Crystal	Space group	Method	Enthalpy of formation [eV per atom]
Mg2U7H7Se8Br9	No. 4	ML-r2SCAN+rVV10	-1.33